## Li2InAl [F-43m]
ML-DFT-r2SCAN results
remark: without LO-TO splitting
highest-frequency Γ mode without LO–TO splitting: 357 cm⁻¹

## LaCrO3 [Pnma]
ML-r2SCAN+U results
remark: without LO-TO splitting
highest-frequency Γ mode without LO–TO splitting: 716 cm⁻¹

## ordered Ta₀.₅Nb₀.₅Te₂ [P1]
ML-DFT-r2SCAN results
remark: without LO-TO splitting
highest-frequency Γ mode without LO–TO splitting: 242 cm⁻¹

## Zn₂Ni₃O₈ (zinc nickel oxide) [P4₃32]
ML-r2SCAN+U results
remark: without LO-TO splitting
highest-frequency Γ mode without LO–TO splitting: 718 cm⁻¹

## Y₄Sc₄O₁₁ (yttrium scandium oxide) [P1]
ML-DFT-r2SCAN results
remark: without LO-TO splitting
highest-frequency Γ mode without LO–TO splitting: 628 cm⁻¹

## Ga₄SbAs₃S₁₆ [I4̄]
ML-DFT-r2SCAN results
remark: without LO-TO splitting
highest-frequency Γ mode without LO–TO splitting: 418 cm⁻¹

## CrV3Se8 [I41/a]
ML-r2SCAN+rVV10 results
remark: without LO-TO splitting
highest-frequency Γ mode without LO–TO splitting: 313 cm⁻¹

## K₈IrPt₃F₂₄ (potassium iridium platinum fluoride) [R3̄]
ML-DFT-r2SCAN results
remark: without LO-TO splitting
highest-frequency Γ mode without LO–TO splitting: 629 cm⁻¹

## lithium aluminum oxide (LiAlO₂) [R3̄m]
ML-DFT-r2SCAN results
remark: without LO-TO splitting
highest-frequency Γ mode without LO–TO splitting: 704 cm⁻¹

## Rb₃LiSr₄Al₂(PO₄)₆ [C2]
ML-DFT-r2SCAN results
remark: without LO-TO splitting
highest-frequency Γ mode without LO–TO splitting: 1171 cm⁻¹

## CaTh₄(AsO₄)₆ [P1]
ML-DFT-r2SCAN results
remark: without LO-TO splitting
highest-frequency Γ mode without LO–TO splitting: 932 cm⁻¹

## In₆GeTe₃Se₆S₂ [Cc]
ML-r2SCAN+rVV10 results
remark: without LO-TO splitting
highest-frequency Γ mode without LO–TO splitting: 351 cm⁻¹

## K₂Tl₄S₃ (potassium thallium sulfide) [Pmmn]
ML-r2SCAN+rVV10 results
remark: without LO-TO splitting
highest-frequency Γ mode without LO–TO splitting: 249 cm⁻¹

## RbYHf₂O₆ (rubidium yttrium hafnium oxide) [P2/m]
ML-DFT-r2SCAN results
remark: without LO-TO splitting
highest-frequency Γ mode without LO–TO splitting: 757 cm⁻¹

## Sb₂MgO₄ [C2/m]
ML-DFT-r2SCAN results
remark: without LO-TO splitting
highest-frequency Γ mode without LO–TO splitting: 707 cm⁻¹

## CaZnSi₂O₆ [P6₃/mcm]
ML-DFT-r2SCAN results
remark: without LO-TO splitting
highest-frequency Γ mode without LO–TO splitting: 1030 cm⁻¹